Crystal  Space group  Theory  Lowest plasma frequency [eV]
Y2PPt3Al4  P-4m2  ML-r²SCAN  2.84
Rh2Ni2Y3Si4  Immm  ML-r²SCAN  2.82
NiGaZn52La6  P-3m1  ML-r²SCAN  3.16
PdFeSe4  P2/m  ML-r²SCAN+rVV10  2.47
SiTi2Ru  Immm  ML-r²SCAN  2.68
TiCoRhPt  Pmmm  ML-r²SCAN  4.01
Ru5Co3  Cmmm  ML-r²SCAN  3.81
Cu15Ti7Sc7Y2Ca  P1  ML-r²SCAN  1.62
Al2Ga2Pr  I4/mmm  ML-r²SCAN  4.91
Ca2Mn4CN  P-3m1  ML-r²SCAN  0.78
AlPt2MgLa  I-4m2  ML-r²SCAN  4.25
Ga5Sr6  Immm  ML-r²SCAN  1.78
BaRh  Pnma  ML-r²SCAN  1.30
ZnIr3Ca6  P21/m  ML-r²SCAN  1.54
Sc8Ru2Pd  Imm2  ML-r²SCAN  1.48
WRh3Mo2Ni6Ti4Ta2  P-1  ML-r²SCAN  2.66
Pt2Ni2V2AgAs4  Pm  ML-r²SCAN  1.19
Sc3Se2S2  C2/m  ML-r²SCAN  2.63
MnYBa3S6  R-3c  ML-r²SCAN+rVV10  0.67
Pt3Sn4MnCaBa  P-6m2  ML-r²SCAN  2.48
Pd3Sn7FeZr12Y2  P31m  ML-r²SCAN  1.21
Ca2O3Zr8  C2/m  ML-r²SCAN  1.32
LaMg2NiIn  I4mm  ML-r²SCAN  4.06
W2Pt5Ir4Mo2Ag5  P-3m1  ML-r²SCAN  2.14
ZnCoW4  P4/mmm  ML-r²SCAN  2.40
Ru2ScYP2  P4mm  ML-r²SCAN  2.83
Mn6FeSbAs2Rh6  R3m  ML-r²SCAN  2.72
W10RhGa  Cmmm  ML-r²SCAN  3.20
Pt5SiSb  P4/mmm  ML-r²SCAN  3.46
V8Ni3Al  R3m  ML-r²SCAN  1.77
Ti2Mo5  R-3m  ML-r²SCAN  4.99
CrMo2W  P4mm  ML-r²SCAN  5.62